Estimates, from a fitted model

Each compound, then its ML-estimated thermal conductivity [W/(cm K)]
K2In2AgP3 0.017
Cd0.8Sr0.2F2 0.015
YCuSb 0.046
SiP3O5 0.076
Ga4In3Pt 0.34
Al1.5Ga0.5Se3 0.013
BaIn4Se7 0.0056
Yb3Sc5O12 0.052
Lu0.1LiY0.9F4 0.049
TlBr3 0.0043
ScAgSe2 0.011
Cs5Pb4Cl13 0.0049
Cs4SrGe6O15 0.015
Ta2ZnS6 0.035
Li2CuAs 0.042
B4Ge3O12 0.09
Mn1.5Zn0.5O 0.077
KY(MoO4)2 0.031
MgCdS2 0.058
Nb0.9Mo0.1S2 0.064
Sn3.88Si0.12Ir 0.15
Sr5Al2S6 0.018
AlGa2P3 0.29
SrAlS3PbF 0.009